Estimates, from a fitted model

For each compound: ML-estimated index of refraction; ML-estimated average atomic volume [Å³]; ML-estimated shear modulus G [GPa]; ML-estimated melting point [K]; ML-estimated dielectric constant
cadmium palladium gold fluoride Cd₄PdAu₆F₃₀ 1.65, 14.86, 12.4, 640, 5.1
TaCl4I 2.14, 29.9, 6.8, 540, 6.2
O₂H₈SCl₆ 1.59, 15.37, 4.53, 280, 5.1
Zn₂Si₀.₉₅Ge₀.₀₅ 4.38, 17.33, 48.4, 980, 20
aluminum monoxide (AlO) 1.92, 12.22, 66, 1900, 7.6
silver tin bromide AgSn₂Br₅ 2.38, 29.6, 8.8, 560, 24
Ba₀.₅Ca₁.₅MoO₃F₄ 1.69, 14.00, 30.0, 1200, 11
silver aluminum fluoride Ag₅Al₃F₁₄ 1.53, 12.73, 21.6, 890, 7.7